Estimates from a network trained on simulations for materials that may not exist (not simulated directly):

| compound | space group | system | functional | remark | result |
|---|---|---|---|---|---|
| Co(0001)/MoN(10−10) interface | - | - | ML-r²SCAN+rVV10 | this method failed a lab check | interfacial work of separation 3.02 J/m² |
| Y4NaSe2 | Pmc21 | - | ML-HSE06 | - | estimated band gap Eg 0.00 eV |
| Np2CrCl9 | C2/m | - | ML-PBEsol+U | - | static relative permittivity 8.0 |
| Cr4C3N | Pmm2 | - | ML-r2SCAN | - | shear modulus 249 GPa |
| Hf2Sb3Te3As2I5 | R3c | - | ML-HSE06 | - | estimated band gap Eg 1.07 eV |
| amorphous La0.9Mg0.1O1.16Sc0.5 on GaN | - | - | ML-r²SCAN with hybrid band edges | a learned potential made the glass; this method failed a lab check | electron tunneling barrier 1.09 eV |
| GeS (2L) | - | - | ML-r²SCAN+rVV10 | this method failed a lab check | work of adhesion 0.461 J/m² |
| Nb2NiRuSn2 | I-42d | Sb-on-Sn substitution, in the growth environment that most promotes this defect | ML-r²SCAN with HSE06 band edges | further charges may be stable | defect formation energy E^f for a mid-gap Fermi level -0.22 eV |
| RbPb2Br5 | I4/mcm | (001) surface, from the bulk band edges | ML-HSE06 | - | valence band maximum below the vacuum level 5.90 eV |
| Sr4Sc6WO16 | I-4 | (100)-oriented surface | ML-r2SCAN | - | surface energy γ 1.19 J/m² |
| Ca2Si2As3P | C2 | - | ML-HSEsol | - | static relative permittivity 16.4 |
| Al3Zn12Fe7Si2 | P-3m1 | neutral Al monovacancy, Al-rich | ML-r2SCAN | - | formation energy E_f 1.31 eV |
| MoCr2Pt6 | Cmc21 | - | ML-r2SCAN | - | plasma energy ħω_p 2.54 eV |
| Sr2CoPdO6 | P-1 | - | ML-r²SCAN+U | - | effective hole mass 4.2 mₑ |
| Ba7HfN6 | I4/mcm | - | ML-r2SCAN | - | K0 53 GPa |
| C12H10O4S2 | P4/nmm | Re-on-O substitution | ML-HSE06 | further charges may be stable | (0/-1) thermodynamic transition level above the valence band edge 2.53 eV |
| AlAs1−xPx (x = 0.3125)/Al0.8125Ga0.1875As0.3125P0.6875 interface, strained to GaAs (001) | - | - | ML-HSE06+SOC | this method failed a lab check | conduction-band edge of Al0.8125Ga0.1875As0.3125P0.6875 above that of AlAs0.6875P0.3125 -0.08 eV |
| Ti2Zn5Cu18O29 | Fm-3m | - | ML-HSE06 | - | estimated band gap Eg 0.00 eV |
| MgIn contact on 4H-SiC(0001) | - | - | ML-r2SCAN | - | γ_int 1.44 J/m² |
| Hf4CuSi4 contact on InGaAs2(001) | - | - | ML-r2SCAN | - | γ_int 0.47 J/m² |
| Gd4C2O | Imma | - | ML-r2SCAN | - | plasma energy ħω_p 1.92 eV |
| VS2 contact to PtTe2 monolayer | - | - | ML-r²SCAN+rVV10 | - | Wad (unrelaxed) 0.34 J/m² |
| BaZn2(PO4)2 | P21/c | Dy-on-Ba substitution, in the growth environment that most promotes this defect | ML-r²SCAN with HSE06 band edges | further charges may be stable | defect formation energy E^f for a mid-gap Fermi level 0.93 eV |
| Pnma PdSi(011) on Fm-3m Rb2TeCl6(111) | - | - | ML-r²SCAN+rVV10 | this method failed a lab check | interfacial work of separation 0.53 J/m² |